| Compound | Symmetry | Method | Result |
|---|---|---|---|
| Ca<sub>2</sub>SbP<sub>3</sub>O<sub>8</sub> | I4/mmm | ML-r2SCAN | electron DOS effective mass 3.1 mₑ |
| PdN<sub>2</sub>Se | Cmcm | ML-r2SCAN+rVV10 | elastic constant C<sub>44</sub> 2.8 GPa |
| MnP<sub>4</sub>O<sub>11</sub> | Cmme | ML-r2SCAN+U | elastic constant C<sub>44</sub> 21.6 GPa |
| (001) Nd<sub>3</sub>Ni<sub>2</sub>O<sub>6</sub> surface | I4/mmm | ML-r2SCAN | direction-averaged surface stress (tensile positive) 1.00 N/m |